Neural-network predictions for materials that may not exist (not simulated directly):

We ran ML-r²SCAN with hybrid band edges on a-La2Nb2O7 on single-layer WSe2 (remark: a learned potential made the glass; this method failed a lab check) and found that its conduction-edge offset (La2Nb2O7 relative to WSe2) is 1.66 eV.

When Co on Zr's site in CaY2ZrO6 (space group R3) is calculated with ML-HSE06 (remark: further charges may be stable), the E(+1/0) - E_VBM is 0.87 eV.

When a Li-on-Cd substitution in AgAlCd2Te4 (space group I-42m, tetragonal) is calculated with ML-r²SCAN+rVV10 with HSE06 band edges (remark: further charges may be stable), the E(0/−1) - E_VBM is 0.06 eV.

When HgS4SiZn(1 0 0) (space group I-4, tetragonal) is calculated with ML-r²SCAN+rVV10, the γ_surf is 0.54 J/m2.

When InSb2Se3(0001) (space group P-3m1, trigonal) is calculated with ML-r2SCAN, the work function Φ is 5.20 eV.

When O25Pb4Sn3Te4Zr3(11-20) (space group R3m, rhombohedral) (from the bulk band edges) is calculated with ML-HSE06, the ionization energy is 6.39 eV.

When single-layer PdSe2/TaS2 is calculated with ML-r²SCAN+rVV10, the unrelaxed interfacial cleavage energy is 0.31 J/m2.

When amorphous Hf72Si17Zr11 oxide is calculated with ML-r2SCAN (remark: a learned potential made the glass), the static relative permittivity is 16.3.

When Br6Cs2LiMo (space group P42/mmc, tetragonal) is calculated with ML-r²SCAN+U and HSE06, the high-frequency relative permittivity is 3.39.

We ran ML-r2SCAN on the Ga3Cu/a-HfSiO4 interface, interfacial oxygen 7 nm⁻² (remark: a learned potential made the glass) and found that its work of separation with slabs frozen at the interface geometry is 1.94 J/m2.

When BaSrSbF (space group I-4) is calculated with ML-r²SCAN+rVV10 (remark: without LO-TO splitting), the ω_max(Γ) is 219 cm-1.

When Fd-3m Ge(110) on P42/mnm MnF2(110), fit 2 is calculated with ML-r²SCAN+rVV10 with HSE06 band edges, the valence band offset Ev(Ge) − Ev(MnF2) is 2.64 eV.

We ran ML-r2SCAN on a neutral Ti monovacancy in MgO3Ti (space group Amm2, orthorhombic) (Ti-rich growth conditions) and found that its E_f is 14.32 eV.

We ran ML-r²SCAN+rVV10 on P2SbSr3 (space group Cmmm, orthorhombic) and found that its predicted Eg is 0.00 eV.

We ran ML-r2SCAN on the CoGa/InGaP2(110) contact and found that its interface energy is 0.81 J/m2.

We ran ML-PBEsol on MnPt4W3 (space group Im-3m, cubic) and found that its electrical resistivity at 300 K is 19.8 μΩ cm.

We ran ML-r²SCAN+rVV10 on the CuGaSe2(101)/W2C(010) interface (remark: this method failed a lab check) and found that its work of separation (WoS) is 2.37 J/m2.

We ran ML-r2SCAN on BaCoY(0 0 1) (space group P4/nmm, tetragonal) and found that its work function Φ is 2.49 eV.

We ran ML-r²SCAN with HSE06 band edges on the ZrC/H-terminated diamond(001) contact (remark: this method failed a lab check) and found that its n-type SBH is 4.40 eV.

We ran ML-r2SCAN on amorphous Si92La8 oxynitride with 27% N (remark: a learned potential made the glass) and found that its energy of formation per atom is -2.39 eV atom⁻¹.

We ran ML-r2SCAN on amorphous Sn0.83Ge0.05Sb0.12 alloy (remark: a learned potential made the glass) and found that its static relative permittivity is 27.3.

When amorphous silicon yttrium oxynitride (Y/(Si+Y) = 0.4, N/(N+O) = 0.24) is calculated with ML-r2SCAN (remark: a learned potential made the glass), the energy of formation per atom is -2.79 eV atom⁻¹.

We ran ML-r2SCAN on the Mg3V/a-Al2O3 interface (remark: a learned potential made the glass; this method failed a lab check) and found that its effective work function is 3.40 eV.

When a H interstitial in CuFSSr (space group P4/nmm, tetragonal) is calculated with ML-r²SCAN with HSE06 band edges (remark: further charges may be stable), the E(+1/0) - E_VBM is 1.25 eV.

When RbLuS2(0001) with an InSb(110) overlayer is calculated with ML-r²SCAN+rVV10 with HSE06 band edges, the valence band offset Ev(InSb) − Ev(RbLuS2) is -0.27 eV.

When Re(0001) in contact with BaF2(110) (fluorite structure) is calculated with ML-r²SCAN+rVV10 (remark: this method failed a lab check), the interfacial cleavage energy is 0.49 J/m2.

When Cu2Ge3Te4 (space group Pbcn, orthorhombic) is calculated with ML-r2SCAN, the ε∞ (r2SCAN) is 23.4.

We ran ML-r2SCAN on the Ba_Ta–Ta_Ba double antisite in Ba2O7Ta2 (space group C2/m, monoclinic) (charge: 0) and found that its defect formation energy E_form of a closely spaced antisite pair is 4.58 eV.

When an Al-on-Ti substitution in O5S2Sm2Ti2 (space group I4/mmm, tetragonal) is calculated with ML-HSE06 (remark: further charges may be stable; 4f levels left out), the E(0/−1) - E_VBM is 0.00 eV.

When a H interstitial in As2BK3 (space group C2/c, monoclinic) is calculated with ML-HSE06 (remark: further charges may be stable), the E(+1/0) - E_VBM is 0.62 eV.

When Be(0001) in contact with BaO(001) (rock salt structure) is calculated with ML-r²SCAN+rVV10 with HSE06 band edges, the n-type SBH is 2.51 eV.

When CdAlBiTe (space group Pca21) (temperature: 300) is calculated with ML-r2SCAN, the isotope-pure κph at room temperature, averaged over directions (BTE, r2SCAN) is 3.2 W/(m K).